Values estimated by a neural network (not first-principles results):

We ran ML-r2SCAN+rVV10 on a learned potential's paths on Cd vacancy (V_Cd) diffusion in Cd4 Mg3 S3 Se3 Te1 (P63, No. 173) (ion charge: 2, path: the easiest) and found that its migration energy ΔEm is 0.73 eV.
We ran ML-r2SCAN+rVV10 on a learned potential's paths on Ti migration by the interstitial mechanism in Y5TiSe2S5 (P3m1) (charge: 2, path: the easiest) and found that its migration energy ΔEm is 1.27 eV.
We ran ML-r2SCAN on a learned potential's paths on migration of the Cu interstitial in Cu2 Ge1 Te3 (Imm2, No. 44) (path: the easiest) and found that its migration energy ΔEm is 0.17 eV.
When migration of the La interstitial in Ag5 Ba1 La4 (P4/mmm, No. 123) (path: the easiest) is calculated with ML-r2SCAN on a learned potential's paths, the migration energy ΔEm is 0.40 eV.
We ran ML-r2SCAN+rVV10 on a learned potential's paths on migration of the Se interstitial in Be2 Se2 Te1 Zn1 (Cmc21, No. 36) (path: the easiest) and found that its migration energy ΔEm is 0.31 eV.
We ran ML-r2SCAN on a learned potential's paths on O migration by the vacancy mechanism in Ca2Ge7O16 (Imm2) (charge: -2, path: the easiest) and found that its migration energy ΔEm is 0.68 eV.
We ran ML-r2SCAN+U on a learned potential's paths on migration of the Ga interstitial in Ga1 O6 Si2 V1 (Immm, No. 71) (ion charge: 1, path: the easiest) and found that its migration energy ΔEm is 0.76 eV.
When La vacancy (V_La) diffusion in La3 O7 Ta1 (C2221, No. 20) (ion charge: 3, path: the easiest) is calculated with ML-HSE06 on a learned potential's paths, the migration energy ΔEm is 1.92 eV.